Learned estimates of DFT results for known or invented materials

With ML-HSE06 + spin-orbit coupling, we obtain for the junction between AlN and InₓGa₁₋ₓN (x = 0.125), (101̄0) orientation, at the in-plane lattice constant of In₀.₀₆₂₅Al₀.₉₃₇₅N (remark: this method failed a lab check) a valence-band edge of the first layer above that of the second layer of -1.06 eV.
Calculations on amorphous Sm0.7B0.3O1.5 on monolayer MoTe2 with ML-r²SCAN with hybrid band edges (remark: a learned potential made the glass; this method failed a lab check; 4f levels left out) yield a conduction-band offset ΔE_c (insulator relative to the semiconductor) of 2.82 eV.
Calculations on the dilute limit of Cr doping in black arsenic with ML-r²SCAN+rVV10 yield a heat of solution with respect to the pure elemental solute of 0.58 eV.
With ML-HSE06, we obtain for the Mgᵢ defect in MgZn₂(AsO₄)₂ (space group P2₁/c, monoclinic) (remark: further charges may be stable) a charge-state transition level (1+/0) referenced to the VBM of 3.71 eV.